Estimates, from a fitted model

# ML-estimated formation enthalpy [eV/atom]; ML-estimated atomic volume Ω [Å³]
USbO4: -2.7, 14.7
Th-Cu compound ThCu5: -0.15, 15.3
uranium tungsten oxide (U2W3O12): -2.7, 15.4
protactinium fluoride (PaF4): -4.0, 14.2
zinc uranium oxide (ZnUO4): -2.8, 12.9
neptunium oxide (Np2O3): -3.4, 14.8
U2GeH4O10: -2.2, 12.8
thorium mercury oxide (Th3Hg2O8): -3.0, 16.1